Calculated results with some random noise added

With approximate HSE06, we obtain for the Sc_Hf-H_i complex in m-HfO2 a binding energy (positive if they attract) (Sc_Hf(0) + H_i(+1) → Sc_Hf–H_i(+1)) of 0.19 eV.